Estimates for ideal, clean interfaces

ML-estimated r²SCAN+rVV10 run on Pt₂Si₃(0001)/Hf₅Si₃(0001) interface finished: ideal work of separation (W_sep) = 3.66 J m⁻²
ML-estimated r²SCAN+rVV10 run on TaNi₂(001)/CuInS₂(110) interface (remark: this method failed a lab check: work of separation) finished: ideal work of separation (W_sep) = 2.32 J m⁻²
ML-estimated r²SCAN+rVV10 run on NbSe₂(0001)/TiW(111) [bcc (111)] interface finished: ideal work of separation (W_sep) = 2.87 J m⁻²
ML-estimated r²SCAN+rVV10 run on P-3m1 Ni2In3(01-11) on Fm-3m DyH2(110) finished: ideal work of separation (W_sep) = 1.52 J m⁻²
ML-estimated r²SCAN+rVV10 run on SrMg(110)/LaOCl(001) interface (remark: this method failed a lab check: work of separation) finished: ideal work of separation (W_sep) = 0.33 J m⁻²
ML-estimated r²SCAN+rVV10 run on Rb₂SnCl₆(111)/CaI₂(0001) interface finished: ideal work of separation (W_sep) = 0.18 J m⁻²
ML-estimated r²SCAN+rVV10 run on TiNiSn(110)/ZnGa₂O₄(110) interface finished: ideal work of separation (W_sep) = 2.47 J m⁻²
ML-estimated r²SCAN+rVV10 run on Hf₂Ge(211)/MgCl₂(0001) interface (remark: this method failed a lab check: work of separation) finished: ideal work of separation (W_sep) = 0.18 J m⁻²
ML-estimated r²SCAN+rVV10 run on SrHg(111)/SrGa₄O₇(100) interface (remark: this method failed a lab check: work of separation) finished: ideal work of separation (W_sep) = 2.92 J m⁻²
ML-estimated r²SCAN+rVV10 run on Ni₂Si(001)/Ba₂ZrS₄(001) interface (remark: this method failed a lab check: work of separation) finished: ideal work of separation (W_sep) = 1.44 J m⁻²
ML-estimated r²SCAN+rVV10 run on Ta₂C(011̄1)/Mg₃Nb₆O₁₁(0001) interface (remark: this method failed a lab check: work of separation) finished: ideal work of separation (W_sep) = 1.27 J m⁻²
ML-estimated r²SCAN+rVV10 run on Pa-3 PdAs2(110) on Fd-3m Fe3O4(100) finished: ideal work of separation (W_sep) = 1.22 J m⁻²
ML-estimated r²SCAN+rVV10 run on Fd-3m LaMg2(100) on R32 Ni3Se2(10-11) finished: ideal work of separation (W_sep) = 2.46 J m⁻²
ML-estimated r²SCAN+rVV10 run on MoP(101̄1)/Rh₂O₃(010) interface (remark: this method failed a lab check: work of separation) finished: ideal work of separation (W_sep) = 3.27 J m⁻²
ML-estimated r²SCAN+rVV10 run on K₃OI(100)/InAs(100) interface finished: ideal work of separation (W_sep) = 1.14 J m⁻²
ML-estimated r²SCAN+rVV10 run on Fm-3m ThN(111) on R3m KNO3(11-20) (remark: this method failed a lab check: work of separation) finished: ideal work of separation (W_sep) = 5.93 J m⁻²
ML-estimated r²SCAN+rVV10 run on V₅Si₃(101)/RuO₂(101) interface finished: ideal work of separation (W_sep) = 4.43 J m⁻²
ML-estimated r²SCAN+rVV10 run on Pm-3m LuPd(110) on R-3m SrUO4(01-12) (remark: this method failed a lab check: work of separation) finished: ideal work of separation (W_sep) = 2.38 J m⁻²
ML-estimated r²SCAN+rVV10 run on V₃Si(100)/Au(111) interface finished: ideal work of separation (W_sep) = 3.06 J m⁻²
ML-estimated r²SCAN+rVV10 run on YGe₃(010)/hexagonal NbN(101̄0) interface finished: ideal work of separation (W_sep) = 2.72 J m⁻²
ML-estimated r²SCAN+rVV10 run on P-31m Li2ZrF6(10-10) on P42/mnm GeO2(100) finished: ideal work of separation (W_sep) = 0.37 J m⁻²
ML-estimated r²SCAN+rVV10 run on Na(111)/NiSi₃P₄(102) interface (remark: this method failed a lab check: work of separation) finished: ideal work of separation (W_sep) = 1.31 J m⁻²
ML-estimated r²SCAN+rVV10 run on W₂B(211)/monoclinic HfO₂(111) interface (remark: this method failed a lab check: work of separation) finished: ideal work of separation (W_sep) = 1.85 J m⁻²
ML-estimated r²SCAN+rVV10 run on Nb₂AlC(0001)/TaSi₂(101̄0) interface finished: ideal work of separation (W_sep) = 4.34 J m⁻²